Ba2Ca4Zn3Mo3O18 in P21; ML-DFT (r2SCAN); mean electron mass: 3.1 electron masses
Na2Cr2O7·2H2O in P21; ML-DFT (r2SCAN); mean electron mass: 18.3 electron masses
Al(NO3)2F in P-1; ML-r2SCAN+rVV10; mean electron mass: 6.1 electron masses
TiC2N4H2 in Pnnm; ML-r2SCAN+rVV10; mean electron mass: 1.30 electron masses
K2RaCeTe4 in C2/m; ML-r2SCAN+rVV10; mean electron mass: 32 electron masses
C6H16AuBF4Sb4 in C2/c; ML-r2SCAN+rVV10; mean electron mass: 0.75 electron masses
Cs2Zn2O3 in P21/c; ML-DFT (r2SCAN); mean electron mass: 0.31 electron masses
AlGaGe6Te3As8S3 in P31m; ML-HSE06 with spin-orbit coupling where it matters, over all directions; mean electron mass: 0.29 electron masses
C6H18Br2N2O4 in P1; ML-r2SCAN+rVV10; mean electron mass: 3.3 electron masses
rhombohedral Ba2BiSbO6; ML-DFT (r2SCAN); mean electron mass: 0.38 electron masses
KSiBi in Fdd2; ML-r2SCAN+rVV10; mean electron mass: 0.39 electron masses
Si3SnO8 in P2; ML-HSE06 with spin-orbit coupling where it matters, over all directions; mean electron mass: 0.61 electron masses
NaAgGaF6 in P42nm; ML-DFT (r2SCAN); mean electron mass: 15.4 electron masses
Mg8VO9 in P63/mmc; ML-DFT (r2SCAN); mean electron mass: 0.40 electron masses
Sr2AuPaS5 in Cmc21; ML-r2SCAN+rVV10; mean electron mass: 8.0 electron masses
CsK2TaTe4 in I-42m; ML-r2SCAN+rVV10; mean electron mass: 0.84 electron masses